{"compound": "RbBeGaSe3", "space_group": "Cm", "system": "Mg-on-Ga substitution", "method": "ML-r2SCAN with HSE06 band edges", "remark": "further charges may be stable", "(0/-) charge transition level above the VBM [eV]": 0.56}
{"compound": "LaMo(BO3)2", "space_group": "Amm2", "method": "ML-HSE06, on the structure from r2SCAN+U", "high-frequency dielectric constant ε∞": 3.64}
{"compound": "tetragonal AlInP2(001) [zincblende (100)]/hexagonal YInO3(10-10) stack", "method": "ML-r2SCAN+rVV10", "remark": "this method failed a lab check", "ideal work of separation (W_sep) [J m⁻²]": 1.41}
{"compound": "Fr2NbSCl5", "space_group": "I4mm", "method": "ML-r2SCAN+rVV10", "hole mass [m₀]": 2.83}
{"compound": "LuPt2Ni2(105)", "space_group": "I4/mmm", "method": "ML-r2SCAN meta-GGA", "workfunction [eV]": 4.24}
{"compound": "I in Al at 650 K", "method": "ML-r2SCAN meta-GGA", "grain boundary segregation free energy [eV]": -1.78}
{"compound": "K2CdSiAg2S5", "space_group": "I41/amd", "system": "Cd on Si's site", "method": "ML-HSE06 hybrid DFT", "remark": "further charges may be stable", "(0/-) charge transition level above the VBM [eV]": 0.39}
{"compound": "Re on Si(001)", "method": "ML-r2SCAN with HSE06 band edges", "remark": "this method failed a lab check", "n-SBH [eV]": 0.52}
{"compound": "In0.125Ga0.875Sb/MgSe0.6875Te0.3125 on InP(001)", "method": "ML-HSE06 + SOC", "remark": "this method failed a lab check", "VBO (In0.125Ga0.875Sb − MgSe0.6875Te0.3125) [eV]": 1.96}
{"compound": "tin", "space_group": "I4_1/amd", "system": "Zn as a dilute alloying solute", "method": "ML-r2SCAN meta-GGA", "solution energy referenced to the solute's elemental chemical potential [eV]": 0.35}
{"compound": "Mg8Cd7SnTe4S12", "space_group": "P1", "method": "ML-r2SCAN meta-GGA", "optical dielectric constant calculated with r2SCAN": 5.33}
{"compound": "TaGeBiO5", "space_group": "P2_1/c", "method": "ML-r2SCANh", "static k value": 32.2}
{"compound": "AuNiCl2F3", "space_group": "C2/c", "method": "ML-r2SCAN+U", "E_f [eV/atom]": -1.27}
{"compound": "titanium", "space_group": "P6_3/mmc", "system": "Fe as a dilute alloying solute", "method": "ML-r2SCAN meta-GGA", "solution energy referenced to the solute's elemental chemical potential [eV]": 0.63}
{"compound": "Pd2AlBe", "space_group": "P2_1/m", "method": "ML-r2SCAN meta-GGA", "ωp [eV]": 6.64}
{"compound": "crystalline VWC2 on amorphous Al2O3", "method": "ML-r2SCAN meta-GGA", "remark": "a learned potential made the glass", "unrelaxed W_sep [J m⁻²]": 0.92}
{"compound": "ScTiAsO6", "space_group": "P312", "method": "ML-r2SCAN meta-GGA", "estimated band gap [eV]": 2.89}
{"compound": "LaZn3AlGe3O12", "space_group": "R-3", "method": "ML-HSE06 hybrid DFT", "static k value": 18.0}
{"compound": "SrZn(BF)4·5H2O", "space_group": "C2/m", "method": "ML-r2SCAN+rVV10", "E_f [eV/atom]": -1.64}
{"compound": "Ba3Ga2Ge3", "space_group": "Cmcm", "method": "ML-r2SCAN meta-GGA", "E_f [eV/atom]": -0.59}
{"compound": "GeZn2B4", "space_group": "R3", "method": "ML-r2SCAN meta-GGA", "ωp [eV]": 4.32}
{"compound": "Ti29N31(110)", "space_group": "P4/mmm", "method": "ML-r2SCAN meta-GGA", "workfunction [eV]": 3.01}
{"compound": "Ti2SnO6", "space_group": "P2_1/c", "system": "Nb-on-Ti substitution", "method": "ML-HSE06 hybrid DFT", "remark": "further charges may be stable", "(+/0) charge transition level above the VBM [eV]": 3.54}
{"compound": "trigonal HfS2(0001)/cubic Be2C(111) stack", "method": "ML-r2SCAN+rVV10", "remark": "this method failed a lab check", "ideal work of separation (W_sep) [J m⁻²]": 0.52}
{"compound": "Ca6Sn13Te20", "space_group": "P4/mmm", "method": "ML-r2SCAN+rVV10", "E_f [eV/atom]": -0.74}
{"compound": "SrCrP2O7", "space_group": "Pm", "method": "ML-HSE06, on the structure from r2SCAN+U", "high-frequency dielectric constant (HSE06)": 2.71}
{"compound": "hexagonal WC(10-10)/tetragonal Ba2PbO4(001) interface", "method": "ML-r2SCAN+rVV10 with HSE06 band edges", "remark": "this method failed a lab check", "n-SBH [eV]": 0.60}
{"compound": "Be3CoSe4", "space_group": "P-43m", "system": "H in an interstitial position", "method": "an ML model of the study of a defect (r2SCAN, against HSE06's band edges, with one trapped carrier's self-interaction removed)", "remark": "further charges may be stable", "formation energy of the defect with the Fermi level at mid-gap, under growth conditions that favour it [eV]": 2.08}
{"compound": "CdTl2GeN4", "space_group": "Pcca", "system": "(111) surface", "method": "ML-r2SCAN meta-GGA", "specific surface energy [J m⁻²]": 1.01}
{"compound": "amorphous Al66Hf34 oxynitride with 50% N", "method": "ML-r2SCAN+rVV10", "remark": "a learned potential made the glass", "formation energy E_f [eV/atom]": -2.38}
{"compound": "crystalline AgIr on amorphous HfSiO4, with 7 O/nm² at the interface", "method": "ML-r2SCAN meta-GGA", "remark": "a learned potential made the glass; this method failed a lab check", "gate electrode EWF [eV]": 6.16}
{"compound": "HfRh3 contact to ZnSe(001)", "method": "ML-r2SCAN with HSE06 band edges", "remark": "this method failed a lab check", "n-SBH [eV]": 1.04}